Machine-learning estimates, not calculations

C2/m CuAl(10-1) on Fm-3m Pt(111) by ML-estimated r²SCAN+rVV10 => work of separation W_sep 4.4 J m-2
Pm-3n Nb3Pt(100) on P63/mmc Ta2AlC(0001) by ML-estimated r²SCAN+rVV10 => work of separation W_sep 5.4 J m-2
Fm3̄m TbTe(100) covered by Fm3̄m Ag(100) by ML-estimated r²SCAN+rVV10 => work of separation W_sep 1.2 J m-2
Y(0001) on InTaO₄(010) (wolframite type) by ML-estimated r²SCAN+rVV10 (remark: this method failed a lab check: a work of adhesion's change between two substrates) => work of separation W_sep 3.3 J m-2
Pnma NdRhO₃(100) covered by Pm3̄m ScRh₃(110) by ML-estimated r²SCAN+rVV10 (remark: this method failed a lab check: work of separation) => work of separation W_sep 3.4 J m-2
Pnma IrSi(101) covered by P6/mmm YSi₂(101̄0) by ML-estimated r²SCAN+rVV10 => work of separation W_sep 2.6 J m-2
Fm3̄m Rh(111) covered by Imm2 Cu₂GeTe₃(101) by ML-estimated r²SCAN+rVV10 => work of separation W_sep 2.4 J m-2
Sr(111) on BaF₂(110) (fluorite type) by ML-estimated r²SCAN+rVV10 (remark: this method failed a lab check: a work of adhesion's change between two substrates) => work of separation W_sep 0.5 J m-2
P-421c Pd4S(110) on P4/mmm FeNi(101) by ML-estimated r²SCAN+rVV10 => work of separation W_sep 3.5 J m-2
P2₁/c Pt₅Se₄(001) covered by Cmcm YGe(001) by ML-estimated r²SCAN+rVV10 => work of separation W_sep 1.8 J m-2
P6₃/mmc MgMoN₂(0001) covered by Fm3̄m Rb₂Se(111) by ML-estimated r²SCAN+rVV10 => work of separation W_sep 1.3 J m-2
Pnma PbCl₂(001) covered by P6/mmm ScB₂(101̄1) by ML-estimated r²SCAN+rVV10 (remark: this method failed a lab check: work of separation) => work of separation W_sep 1.1 J m-2
Pm3̄m HfRu(100) covered by I4/mcm CoSn₂(101) by ML-estimated r²SCAN+rVV10 => work of separation W_sep 3.5 J m-2
F4̄3m ScPtSb(110) covered by P6₃/mmc Ru₂B₃(101̄0) by ML-estimated r²SCAN+rVV10 (remark: this method failed a lab check: work of separation) => work of separation W_sep 2.7 J m-2
P63/mmc Li3As(10-10) on C2/m Ga4GeO8(20-1) by ML-estimated r²SCAN+rVV10 => work of separation W_sep 0.8 J m-2
F4̄3m ZnS(110) covered by Immm Rb₂PtS₂(001) by ML-estimated r²SCAN+rVV10 => work of separation W_sep 0.3 J m-2
P6/mmm VB₂(101̄2) covered by Fd3̄m ScNi₂(111) by ML-estimated r²SCAN+rVV10 => work of separation W_sep 4.4 J m-2
P3̄m1 HfSe₂(0001) covered by Imm2 Cu₂GeTe₃(101) by ML-estimated r²SCAN+rVV10 (remark: this method failed a lab check: work of separation) => work of separation W_sep 0.3 J m-2
P4/nmm WO₃(001) covered by Pm3̄m ScRh₃(100) by ML-estimated r²SCAN+rVV10 (remark: this method failed a lab check: work of separation) => work of separation W_sep 1.9 J m-2
Fm3̄m Ag(100) covered by Fm3̄m Co(100) by ML-estimated r²SCAN+rVV10 => work of separation W_sep 2.8 J m-2
Imma Zn2SnO4(100) [spinel (110)] on I-42d CuInTe2(110) by ML-estimated r²SCAN+rVV10 => work of separation W_sep 1 J m-2
R3̄c AlF₃(101̄1) covered by P3₁21 GaAsO₄(0001) by ML-estimated r²SCAN+rVV10 => work of separation W_sep 1.6 J m-2
Cmce Ga(100) covered by P6̄m2 WC(101̄1) by ML-estimated r²SCAN+rVV10 => work of separation W_sep 3 J m-2
Fm-3m ZrN(100) on P-3m1 CaMg2Bi2(10-11) by ML-estimated r²SCAN+rVV10 (remark: this method failed a lab check: work of separation) => work of separation W_sep 0.9 J m-2
Cmcm AgCuS(001) covered by P6₃/mcm Zr₅Si₃(0001) by ML-estimated r²SCAN+rVV10 (remark: this method failed a lab check: work of separation) => work of separation W_sep 3.3 J m-2
Pna21 ZnGeN2(010) on I-4 Cu2ZnSnS4(100) by ML-estimated r²SCAN+rVV10 => work of separation W_sep 0.9 J m-2
CuZn(110) on TiSi2(001) (C49 structure) by ML-estimated r²SCAN+rVV10 (remark: this method has passed no lab check, and failed one on pairs that react) => work of separation W_sep 2.6 J m-2
Pmmn Cu₃Al(001) covered by P6̄m2 WC(112̄0) by ML-estimated r²SCAN+rVV10 => work of separation W_sep 3.4 J m-2
Fm-3m AgBr(100) on Pa-3 RuSe2(100) by ML-estimated r²SCAN+rVV10 => work of separation W_sep 1 J m-2
I4/mcm Mo₅Si₃(101) covered by P6₃/mmc Os(0001) by ML-estimated r²SCAN+rVV10 => work of separation W_sep 5.4 J m-2
Ir(001) on N-terminated Ti₃AlN(111) (antiperovskite type) by ML-estimated r²SCAN+rVV10 (remark: this method has passed no lab check, and failed one on pairs that react) => work of separation W_sep 5.1 J m-2
Fm3̄m Ir(111) covered by Fd3̄m LaPt₂(100) by ML-estimated r²SCAN+rVV10 => work of separation W_sep 3.5 J m-2